ML estimates for possibly hypothetical materials (not calculations)

ML-r2SCAN+rVV10 predicts that tetragonal Ba4As2O(001) on orthorhombic gold(III) oxide (010) has an interface dipole Δ of -3.00 eV.